These notes report only estimates from a machine-learned model of what the named methods would give, not calculations or measurements. Some random noise has been added.

For Sr(111) on C-ended tungsten carbide-type WC(0001) with H at a coverage of 0.43 ML trapped beneath the film (remark: this method has passed no lab check, and failed one on pairs that react), estimated r2SCAN+rVV10 gives the relaxed adhesion energy (work per area to split the interface, minimized over which surface keeps the impurity) as about 3.2 J/m².
As for a layer of RuAl(110) on a substrate of LaScO3(001) (orthorhombic perovskite structure) with 13.9 atoms of Si per square nanometre sandwiched between them (remark: not checked against measurements), the relaxed work of separation (impurity left on the energetically preferred surface) with estimated r2SCAN comes out at 1.6 J/m².
Method: estimated r2SCAN+rVV10; property: relaxed separation work (lower of the values for leaving the impurity on the film or on the substrate); structure: the Cu3Au(111)-on-VB(101) (CrB structure) interface carrying S impurities at 7.4e14 cm⁻² (remark: this method has passed no lab check, and failed one on pairs that react); value: about 1.04 J/m².
This section concerns the nearest-neighbour pair of a vacancy left by a missing Cd atom and one Se atom in place of a host Te atom in zinc-blende CdTe, whose defect binding energy (pair and separate parts all uncharged, positive means bound) in estimated HSE06 is 0.2 eV.
The value we adopt for the estimated HSE06 binding energy (separated minus paired, all defects neutral) of the 1NN complex of Sb on the Cd sublattice with substitutional Bi on the Te site in CdTe (F-43m) is about 1.8 eV.
Estimated r2SCAN+rVV10 relaxed separation work (lower of the values for leaving the impurity on the film or on the substrate) for a layer of Sn(100) on a substrate of α-cristobalite-type SiO2(111) with 1.2e15 O atoms per square centimetre sandwiched between them (remark: this method failed a lab check: a work of adhesion's change between two substrates): 0.6 J/m².
The work of separation (relaxed separated slabs minus the joined interface, per unit area, with the impurity on its preferred side) obtained with estimated r2SCAN+rVV10 for the Pt(001)/HfO2(-111) (baddeleyite structure) stack with 1.4e15 atoms/cm² of O between the layers (remark: this method failed a lab check: a work of adhesion's change between two substrates) is about 0.5 J/m².
As for the nearest-neighbour pair of S at a site normally held by Se and Si substituting for Se in zinc-blende ZnSe (remark: all defects neutral), the binding energy with estimated HSE06 comes out at 0.19 eV.
System: the first-neighbour pair formed by In substituting for Ge and interstitial Na in SiGe (F-43m); functional: estimated HSE06; binding energy (energy released when two neutral defects form a neutral pair): 1.72 eV.
For a system consisting of P at a site normally held by O and a single Zr interstitial on neighbouring sites in SrTiO3 (I4/mcm), the estimated HSE06 binding energy (neutral pair relative to its separate neutral parts, positive if bound) is 3.7 eV.
